Si(001)–Pd interface, with interfacial Sn by ML-r2SCAN meta-GGA → interface energy -3.26 J/m²